{"formula": "Ga2SSe2", "sg": "I4/mmm, tetragonal", "xc": "ML-r²SCAN+rVV10 shifted to the HSE06 gap", "refractive index perpendicular to the c axis at 589 nm": 2.59}
{"formula": "Na2BaMnP2O8", "sg": "P-3m1, trigonal", "xc": "ML-r²SCAN+U shifted to the HSE06 gap", "refractive index perpendicular to the c axis at 589 nm": 1.68}
{"formula": "CuK2NaO4", "sg": "I-4m2, tetragonal", "xc": "ML-r²SCAN shifted to the HSE06 gap", "refractive index perpendicular to the c axis at 589 nm": 2.25}
{"formula": "Li2GeP2S6", "sg": "P312, trigonal", "xc": "ML-r²SCAN shifted to the HSE06 gap", "refractive index perpendicular to the c axis at 589 nm": 2.82}
{"formula": "Ti2Sc3Na4PSe13", "sg": "P-4, tetragonal", "xc": "ML-r²SCAN shifted to the HSE06 gap", "refractive index perpendicular to the c axis at 589 nm": 3.17}
{"formula": "ordered K1.5Li0.5S", "sg": "R-3c, rhombohedral", "xc": "ML-r²SCAN+rVV10 shifted to the HSE06 gap", "refractive index perpendicular to the c axis at 589 nm": 1.86}
{"formula": "Au2PbCl8", "sg": "I422, tetragonal", "xc": "ML-r²SCAN+rVV10 shifted to the HSE06 gap", "refractive index perpendicular to the c axis at 589 nm": 2.37}
{"formula": "VLiF6", "sg": "R3, rhombohedral", "xc": "ML-r²SCAN+U shifted to the HSE06 gap", "refractive index perpendicular to the c axis at 589 nm": 1.70}
{"formula": "GeNpCl6", "sg": "P-31m, trigonal", "xc": "ML-r²SCAN+U+rVV10 shifted to the HSE06 gap", "refractive index perpendicular to the c axis at 589 nm": 2.17}
{"formula": "InPbCsCl6", "sg": "P312, trigonal", "xc": "ML-r²SCAN shifted to the HSE06 gap+SOC", "refractive index perpendicular to the c axis at 589 nm": 1.77}
{"formula": "PaCu3O4", "sg": "I4/mmm, tetragonal", "xc": "ML-r²SCAN shifted to the HSE06 gap", "refractive index perpendicular to the c axis at 589 nm": 2.57}
{"formula": "Tl2PbTe2O8", "sg": "R-3m, rhombohedral", "xc": "ML-r²SCAN+rVV10 shifted to the HSE06 gap", "refractive index perpendicular to the c axis at 589 nm": 2.15}
{"formula": "GaSiO3", "sg": "I4_1/a, tetragonal", "xc": "ML-r²SCAN shifted to the HSE06 gap", "refractive index perpendicular to the c axis at 589 nm": 1.70}
{"formula": "yttrium fluoroselenide", "sg": "P6_3mc, hexagonal", "xc": "ML-r²SCAN shifted to the HSE06 gap+SOC", "refractive index perpendicular to the c axis at 589 nm": 2.36}
{"formula": "Ba4PbSe5", "sg": "I4, tetragonal", "xc": "ML-r²SCAN+rVV10 shifted to the HSE06 gap", "refractive index perpendicular to the c axis at 589 nm": 2.57}
{"formula": "VNaRb2Te4", "sg": "I-42m, tetragonal", "xc": "ML-r²SCAN+rVV10 shifted to the HSE06 gap", "refractive index perpendicular to the c axis at 589 nm": 2.91}
{"formula": "Y3GaO6", "sg": "R-3", "xc": "ML-r²SCAN shifted to the HSE06 gap", "refractive index perpendicular to the c axis at 589 nm": 1.94}
{"formula": "BaZrAl2O6", "sg": "R-3c, rhombohedral", "xc": "ML-r²SCAN shifted to the HSE06 gap", "refractive index perpendicular to the c axis at 589 nm": 1.81}
{"formula": "AsAgMo2O8", "sg": "I-4m2, tetragonal", "xc": "ML-r²SCAN shifted to the HSE06 gap", "refractive index perpendicular to the c axis at 589 nm": 2.30}
{"formula": "Ta3SeI4Br3", "sg": "P3m1, trigonal", "xc": "ML-r²SCAN+rVV10 shifted to the HSE06 gap", "refractive index perpendicular to the c axis at 589 nm": 2.62}
{"formula": "Be4Ca3Ra2S9", "sg": "R-3, rhombohedral", "xc": "ML-r²SCAN+rVV10 shifted to the HSE06 gap", "refractive index perpendicular to the c axis at 589 nm": 2.24}
{"formula": "ZnLi8O6", "sg": "R-3, rhombohedral", "xc": "ML-r²SCAN shifted to the HSE06 gap", "refractive index perpendicular to the c axis at 589 nm": 1.95}
{"formula": "PaBaSbS6", "sg": "P312, trigonal", "xc": "ML-r²SCAN+rVV10 shifted to the HSE06 gap", "refractive index perpendicular to the c axis at 589 nm": 3.03}
{"formula": "NiCsAsO4", "sg": "R-3, rhombohedral", "xc": "ML-r²SCAN+U shifted to the HSE06 gap", "refractive index perpendicular to the c axis at 589 nm": 1.76}
{"formula": "FrTaO3", "sg": "R-3", "xc": "ML-r²SCAN+rVV10 shifted to the HSE06 gap", "refractive index perpendicular to the c axis at 589 nm": 1.94}
{"formula": "PaCsAs2", "sg": "R-3m, rhombohedral", "xc": "ML-r²SCAN+rVV10 shifted to the HSE06 gap", "refractive index perpendicular to the c axis at 589 nm": 4.42}
{"formula": "copper(I) tetrathiomolybdate", "sg": "P-42m, tetragonal", "xc": "ML-r²SCAN+rVV10 shifted to the HSE06 gap", "refractive index perpendicular to the c axis at 589 nm": 3.29}
{"formula": "Al2RaGe2O8", "sg": "P-3, trigonal", "xc": "ML-r²SCAN shifted to the HSE06 gap", "refractive index perpendicular to the c axis at 589 nm": 1.62}
{"formula": "YTl2KCl6", "sg": "R3, rhombohedral", "xc": "ML-r²SCAN shifted to the HSE06 gap+SOC", "refractive index perpendicular to the c axis at 589 nm": 1.85}
{"formula": "InNi2Hf2Sb", "sg": "I-42d, tetragonal", "xc": "ML-r²SCAN shifted to the HSE06 gap", "refractive index perpendicular to the c axis at 589 nm": 4.47}
{"formula": "BeSiP2", "sg": "I-4, tetragonal", "xc": "ML-r²SCAN shifted to the HSE06 gap", "refractive index perpendicular to the c axis at 589 nm": 3.09}
{"formula": "MgSrNF", "sg": "R-3m, rhombohedral", "xc": "ML-r²SCAN shifted to the HSE06 gap", "refractive index perpendicular to the c axis at 589 nm": 2.03}